Provenance: each value below was estimated by a machine-learned model emulating the named method, and none was calculated or measured. Some random noise has been added.

Within the ML-predicted r²SCAN approximation, the segregation energy (negative when the best interface site is more stable than a site inside the semiconductor) for the Bi-on-Si substitution placed at the Nb (bcc)-on-Si(100) interface (remark: an idealized interface) takes the value -0.8 eV.
Modelling Sc at an interstitial site at the plane of contact between ZrVSi and SiGe(100) (remark: an idealized interface) with ML-predicted r²SCAN, one finds that the segregation energy per dopant atom is -1.2 eV.
Estimated relaxed film-substrate work of separation for the Ir(111)-on-TiN(110) interface carrying 2/3 ML of C (remark: this method has passed no lab check, and failed one on pairs that react) (ML-predicted r2SCAN+rVV10): about 4.1 J/m^2.
For a system consisting of a single Mo interstitial bound to the vacancy-centred As4V cluster in diamond-cubic Ge, the ML-predicted HSE sequential binding energy (energy with which the preformed neutral cluster holds one further neutral interstitial) is 2.05 eV.
If ML-predicted r²SCAN is used for the NiAs2 (relaxed from COD 9012572)/Ge(100) interface with Zn on a host lattice site (remark: an idealized interface), the resulting dopant segregation energy is -0.77 eV.
Checked the ML-predicted HSE binding energy (positive if they attract) (between neutral defects) for a pair made of an oxygen monovacancy and the titanium interstitial in cubic MgO (magnesium oxide) (Fm-3m, #225) and got about 3.31 eV.
System: the Cl_O–Hf_Mg pair in B1 magnesia; functional: ML-predicted HSE; binding energy (positive if they attract) (between neutral defects): -0.9 eV.
Here the E_bind for neutral defects (positive = bound) for a defect pair of a F substitutional on Si and vanadium at an interstitial site in zinc-blende SiGe (an ordered alloy) is given by ML-predicted HSE as 2.19 eV.
Here the relaxed separation work for Ta(110) on baddeleyite-structured HfO2(001) with 1/4 ML of H between them (remark: not checked against measurements) is given by ML-predicted r²SCAN as about 1.5 J/m^2.
If you need the segregation energy per dopant atom for the Ru/Si(110) interface with Zn on the Si sublattice (remark: an idealized interface), ML-predicted r²SCAN gives -2.0 eV.
We report the ML-predicted r²SCAN best-site segregation energy for a substitutional Ge atom at an interface site in the Pb/Si(111) stack (remark: an idealized interface) as -0.2 eV.
